Approximate values: calculated results with some random noise added.

We consider the complex formed by Si-site Ga and O-site S in α-quartz silicon dioxide, for which the approximate HSE06 (1+/0) defect level above the top of the valence band is 1.96 eV.
Approximate HSE06 pair binding energy for $\mathrm{Ga_{Sn}}$′ + $\mathrm{H_{i}}^{•}$ → ($\mathrm{Ga_{Sn}}$–$\mathrm{H_{i}}$)$^{×}$ (energy cost of separating the pair) for Ga on Sn's site next to interstitial H in rutile SnO2 (P42/mnm): about 0.58 eV.
According to approximate r2SCAN, the (3+/1+) defect level above the top of the valence band for the complex formed by O-site C and Zr-site Hf in monoclinic zirconium dioxide (P2$_1$/c, monoclinic) equals about 2.49 eV.
In this work, the n-type barrier height for Nb$_2$Se$_3$ deposited on 3C-SiC(001) (remark: this method failed its lab check) at the approximate r²SCAN with HSE06 band edges level is about 0.13 eV.
Next is the complex formed by O-site C and Hf-site Ca in baddeleyite-type hafnia (remark: the host may rearrange around C_O–Ca_Hf(+1)), where approximate r2SCAN puts the (1+/0) defect level above the top of the valence band at 2.76 eV.
For a system consisting of Sb substituting for Si in plane 4 (site 6, 4 Si neighbors) at the a-Ti$_{0.50}$Si$_{0.50}$/Si interface, wide sample 6, the approximate r²SCAN (VASP, unrelaxed) segregation energy relative to the bulk is about -0.4 eV.
Question: For zinc substituted for aluminum or gallium at the interface between AlN and the GaN(0001) substrate (2.85×10¹⁴ cm⁻²), what is the bulk-to-interface segregation energy ΔE$_{seg}$ (GaN bulk reference) in approximate r2SCAN? Answer: -0.08 eV.
When the 2D heterostructure MoTeSe/PtSeTe is treated with approximate r²SCAN+rVV10 with HSE06 band edges, the conduction band offset E$_c$(top layer) − E$_c$(bottom layer) is -0.3 eV.
Applied to substitutional In on Ge or Si sites at the Ge/Si$_{0.25}$Ge$_{0.75}$(001) interface (1.59×10¹⁴ cm⁻²) (remark: the alloy is an ordered stand-in), approximate r2SCAN gives the energy of segregation from the germanium interior to the interface as 0.0 eV.
